Estimated by a model fitted to DFT

| formula | functional | separation work [J m⁻²] |
|---|---|---|
| Pnma YScO3(110)/Pbcm TlF(100) | ML-predicted r²SCAN+rVV10 | 0.65 |
| P-3m1 Sc2C(01-11)/Fm-3m Co2MnSi(110) | ML-predicted r²SCAN+rVV10 | 2.92 |